Values estimated by a neural network:

Calculations on 1L-PbI₂ in contact with Pb (100) with ML-r2SCAN+rVV10 with HSE06 band edges (remark: this method failed a lab check) yield a Schottky barrier height for electrons of -0.24 eV.
Calculations on 1L-WSSe (S side down) in contact with Ru (10-11) with ML-r2SCAN+rVV10 with HSE06 band edges (remark: this method failed a lab check) yield a Schottky barrier height for electrons of 0.74 eV.